Crystal & Space group & Case & Functional & Surface energy γ [J m⁻²] \\
\hline
Ti₃CN₂ & C2/m, No. 12 & (31-1)-oriented surface & ML-DFT-r2SCAN & 1.61 \\
Mo₂BiO₇ & P2₁, No. 4 & (103)-oriented surface & ML-r2SCAN+rVV10 & 0.57 \\